Neural-network predictions for real and hypothetical materials.

Q: What does ML-r2SCAN+rVV10 with HSE06 band edges give for an Ir(111) coating on BeO(11$\bar{2}$0) (wurtzite structure)?
A: The n-type SBH is 5.76 eV.

Q: What does ML-RPBE give for the (110) surface of Zr4Zn5 in I4/mmm?
A: The RPBE adsorption energy of O is -2.70 eV.

Q: What does ML-DFT-r2SCAN give for rhombohedral LaZnPO in #166?
A: The total (electronic + ionic) dielectric constant is 18.9.

Task: estimate the ML-DFT-HSE06 result for Cs2KRuF6 in Fm-3m.
Answer: estimated electronic band gap 2.73 eV

Q: What does ML-DFT-r2SCAN give for hexagonal La$_6$FeGe$_2$ in #189?
A: The plasma frequency ω$_p$ is 1.69 eV.

Task: estimate the ML-DFT-r2SCAN result for rhombohedral Sr$_2$InHf$_2$ON$_4$ in #160.
Answer: formation enthalpy -1.66 eV per atom

Task: estimate the ML-r2SCAN+rVV10 with HSE06 band edges result for a substitutional chlorine impurity at the oxygen site (Cl$_{\mathrm{O}}$) in monoclinic iodosyl sulfate (SI$_2$O$_6$) in #15 (remark: further charges may be stable).
Answer: acceptor ionization energy (-1/0) 1.93 eV

Task: estimate the ML-DFT-r2SCAN result for tetragonal ScHf$_3$N$_4$ in #129.
Answer: plasma frequency ω$_p$ 7.46 eV

Task: estimate the ML-G0W0 with spin-orbit coupling result for tetragonal Tl$_{14}$Cd$_8$Sn$_8$HgS$_{32}$ in #121.
Answer: estimated electronic band gap 2.15 eV

Q: What does ML-DFT-r2SCAN give for tetragonal TiFe$_4$Zn$_2$Au in #123?
A: The plasma frequency ω$_p$ is 4.29 eV.

Task: estimate the ML-DFT-r2SCAN result for the V$_5$Si$_3$–AlAs(110) interface.
Answer: interfacial energy 1.77 J m⁻²

Q: What does ML-DFT-r2SCAN give for Zr3Ti8Cu in R3m?
A: The plasma frequency ω$_p$ is 2.07 eV.

Q: What does ML-DFT-r2SCAN give for Ni and Ca on each other's sites in CaNiSi in P-6m2 (charge: 0)?
A: The swap energy ΔE$_{swap}$ for two nearby atoms is 3.97 eV.

Q: What does ML-r2SCAN+D4 give for a (2$\bar{1}$$\bar{1}$2) slab of trigonal Al$_2$VSe$_6$ in #162?
A: The surface energy σ is 0.18 J m⁻².

Task: estimate the ML-DFT-r2SCAN result for a (010) slab of orthorhombic Sr$_3$Cr$_7$Ga$_4$ in #71.
Answer: work function Φ 3.17 eV

Q: What does ML-DFT-r2SCAN give for a solid solution of scandium in gold at a temperature of 600 K?
A: The free energy change per solute atom on segregation from the bulk to grain boundaries is -0.16 eV.

Q: What does ML-r2SCAN+rVV10 give for Sn$_{0.58}$Ga$_{0.26}$In$_{0.16}$O$_{1.79}$ glass (remark: a learned potential made the glass)?
A: The per-atom formation energy is -1.81 eV per atom.

Task: estimate the ML-DFT-r2SCAN result for a (211) slab of tetragonal Zr$_2$AgZn$_2$ in #127.
Answer: work function Φ 4.01 eV

Q: What does ML-DFT-HSE06 give for monoclinic Rb$_2$BaBr$_4$ in #14?
A: The ion-clamped dielectric constant is 2.67.

Q: What does ML-r2SCAN+rVV10 give for a (102) slab of monoclinic Cs$_2$Pb$_2$Te$_2$Se in #12?
A: The surface energy σ is 0.25 J m⁻².

Q: What does ML-r2SCAN with HSE06 band edges give for the ReB$_2$–O-terminated diamond(001) interface (remark: this method failed a lab check)?
A: The n-type SBH is 3.00 eV.

Q: What does ML-r2SCAN+rVV10 give for monoclinic NH$_4$CN$_7$ in #4?
A: The formation enthalpy is 0.11 eV per atom.

Task: estimate the ML-r2SCAN+U result for triclinic CdSr$_8$Fe$_3$(PO$_4$)$_8$ in #2.
Answer: bulk modulus K 89 GPa

Task: estimate the ML model of the study of adsorption in HSE06+D4 (starting from r2SCAN's structures) result for the (110) surface of Ca6Ti5Fe3Te3O30 in P-1.
Answer: adsorption energy of nitrogen from HSE06 with the D4 dispersion correction 1.80 eV